Values estimated by a neural network

[ML-r2SCAN+U+rVV10] Mn3W2O9 [P-1]: B0 = 96 GPa
[ML-r2SCAN+rVV10] K2Hf3Mo9As3Ge4 [P-3]: B0 = 77 GPa
[ML-r2SCAN] SrNi7O4 [R3m]: B0 = 135 GPa
[ML-r2SCAN+rVV10] SrTh2BiSb2 [P-3m1]: B0 = 61 GPa
[ML-r2SCAN+rVV10] Sr8PN2 [C2/m]: B0 = 16.5 GPa
[ML-r2SCAN] Ba7Zr10B12Ir12Au6 [R-3m]: B0 = 109 GPa
[ML-r2SCAN+rVV10] AuSbTe2 [I-42d]: B0 = 42.6 GPa
[ML-r2SCAN] Cu2PbP2O7 [P-1]: B0 = 51.2 GPa
[ML-r2SCAN+U] S2Ni3MnV4O16 [C2/m]: B0 = 114 GPa
[ML-r2SCAN] CaPdBr6 [R-3]: B0 = 14.1 GPa
[ML-r2SCAN+rVV10] Sr2HgP2 [Ibam]: B0 = 51.0 GPa
[ML-r2SCAN] SrY4Mg5Ni2Pd2 [P4/mmm]: B0 = 53 GPa